# Learned estimates of DFT results for real and hypothetical materials

With ML-DFT (r2SCAN), we obtain for LaAsO4 (I41/amd) a static dielectric constant of 10.